Machine-learning estimates, not calculations

corundum (Al2O3), Mn at an interstitial site neighboring Y substituting for Al (Mn_i–Y_Al); ML-HSE06 hybrid DFT; Eb for (Y_Al–Mn_i) (q = +4) from Y_Al (q = 0) + Mn_i (q = +4) (positive if bound) 0.22 eV
zinc-blende SiGe in F-43m, #216, Ni at an interstitial site neighboring Na at an interstitial site (Ni_i–Na_i), ordered alloy structure; ML-HSE06 hybrid DFT; Eb for neutral defects (positive if bound) 0.12 eV
InGaZnO4 in P2/m, Ca on Ga's site next to W on In's site, an ordered alloy; surrogate HSE06 hybrid DFT (remark: shallow levels aren't counted); transition level ε(+1/+2) measured from the VBM 2.36 eV
cubic BAs in F-43m, #216, Cl at an interstitial site neighboring antisite As on the B sublattice (Cl_i–As_B); ML-HSE06 hybrid DFT; Eb for (As_B–Cl_i) (q = -1) from As_B (q = 0) + Cl_i (q = -1) (positive if bound) 0.68 eV
ZrSiO4 in I41/amd, Te on O's site next to interstitial Mn; ML-estimated HSE06 hybrid DFT; Eb for (Te_O–Mn_i) (q = +3) from Te_O (q = 0) + Mn_i (q = +3) (positive if bound) 0.77 eV
monoclinic ZrO2 in P21/c, Ba on Zr's site next to interstitial vanadium (V, which isn't a vacancy); ML-HSE06 hybrid DFT; Eb for (Ba_Zr–vanadium_i) (q = -1) from Ba_Zr (q = -2) + vanadium_i (q = +1) (positive if bound) 0.82 eV
monoclinic HfO2 in P21/c, Be on Hf's site next to interstitial Mn; ML-HSE06 hybrid DFT (remark: shallow levels aren't counted); transition level ε(+2/+3) measured from the VBM 1.21 eV
ZnTe in F-43m, vacancy of Te next to interstitial Cr; ML-predicted HSE06 hybrid DFT; Eb for EF at the VBM (positive if bound) -0.46 eV
β-Ga2O3 in C2/m, #12, Co at an interstitial site neighboring Ge substituting for Ga (Co_i–Ge_Ga); estimated HSE06 hybrid DFT (remark: shallow levels aren't counted); transition level ε(0/+2) measured from the VBM 4.04 eV
wurtzite AlN in P63mc, Ba on Al's site next to Sn on Al's site; ML-HSE06 hybrid DFT (remark: shallow levels aren't counted); transition level ε(0/+1) measured down from the CBM 4.42 eV
rock-salt MgO, V_O-mediated Cl_O diffusion, 1+ charge state; estimated HSE06 hybrid DFT; migration barrier 4.81 eV
tetragonal HfSiO4 in I41/amd, #141, Mg substituting for Si neighboring Cd substituting for Hf (MgSi–CdHf); ML-HSE06 hybrid DFT (remark: shallow levels aren't counted); transition level ε(−3/−2) measured from the VBM 2.38 eV